# ML estimates for known or invented materials (not calculations)

When Al₄Au₃IrY₂ (space group P4̄m2) is calculated with ML-r2SCAN, the ε2 at 1 eV excluding the intraband (Drude) term is 32.4.

We ran ML-r²SCAN+rVV10 on As₂P₃Sb (space group Fmm2) and found that its ε2 at 1 eV excluding the intraband (Drude) term is 15.8.

We ran ML-r2SCAN on B₆LaRh₁₂ (space group R3̄m) and found that its ε2 at 1 eV excluding the intraband (Drude) term is 39.4.

When Ca₆Ga₅Pd₁₂Sb₅ (space group Pm) is calculated with ML-r2SCAN, the ε2 at 1 eV excluding the intraband (Drude) term is 28.2.

We ran ML-r2SCAN on MnCr3 (space group I4/mmm) and found that its ε2 at 1 eV excluding the intraband (Drude) term is 18.1.

We ran ML-r2SCAN on YRh5 (space group P6/mmm) and found that its ε2 at 1 eV excluding the intraband (Drude) term is 55.1.

We ran ML-r2SCAN on GeSc₆Si₂Te₃ (space group C2/m) and found that its ε2 at 1 eV excluding the intraband (Drude) term is 14.7.

We ran ML-r2SCAN on Ag₆Ni₂Sr (space group P4/mmm) and found that its ε2 at 1 eV excluding the intraband (Drude) term is 34.0.

We ran ML-r2SCAN on CaNiRh (space group Imma) and found that its ε2 at 1 eV excluding the intraband (Drude) term is 49.4.

We ran ML-r2SCAN on ScPd2Pt2Ag (space group Imm2) and found that its ε2 at 1 eV excluding the intraband (Drude) term is 38.0.

When C₁₂PPt₄SiTb (space group Cm) is calculated with ML-r2SCAN, the ε2 at 1 eV excluding the intraband (Drude) term is 8.9.

When Sc4GaAs2Se (space group P2/m) is calculated with ML-r2SCAN, the ε2 at 1 eV excluding the intraband (Drude) term is 19.0.

When CuPd₂Se₄ (space group Fd3̄m) is calculated with ML-r2SCAN, the ε2 at 1 eV excluding the intraband (Drude) term is 19.0.

We ran ML-r2SCAN on Ag₂AlSr₆ (space group Fmmm) and found that its ε2 at 1 eV excluding the intraband (Drude) term is 26.4.

We ran ML-r2SCAN on Al₂Ni₄U₃ (space group Immm) and found that its ε2 at 1 eV excluding the intraband (Drude) term is 49.4.

When Al₅CuRh₄ (space group P4/mmm) is calculated with ML-r2SCAN, the ε2 at 1 eV excluding the intraband (Drude) term is 36.1.

When HfN₄ScZr₂ (space group P2/m) is calculated with ML-r2SCAN, the ε2 at 1 eV excluding the intraband (Drude) term is 4.94.

We ran ML-r²SCAN+rVV10 on BSSn (space group P3̄m1) and found that its ε2 at 1 eV excluding the intraband (Drude) term is 8.2.

We ran ML-r2SCAN on C₂Co₂Sc (space group I4/mmm) and found that its ε2 at 1 eV excluding the intraband (Drude) term is 25.6.

When Ca6Zn8PdAu3 (space group C2/m) is calculated with ML-r2SCAN, the ε2 at 1 eV excluding the intraband (Drude) term is 32.4.

When In₂La₃Rh (space group C2/c) is calculated with ML-r2SCAN, the ε2 at 1 eV excluding the intraband (Drude) term is 32.5.

When Mg₂Pb₃Pd₃RhZn₃ (space group Cm) is calculated with ML-r2SCAN, the ε2 at 1 eV excluding the intraband (Drude) term is 36.6.

When Sr3Mg8Fe3 (space group Immm) is calculated with ML-r2SCAN, the ε2 at 1 eV excluding the intraband (Drude) term is 33.4.

We ran ML-r2SCAN on Cu₂MgS₄Sb (space group I222) and found that its ε2 at 1 eV excluding the intraband (Drude) term is 3.18.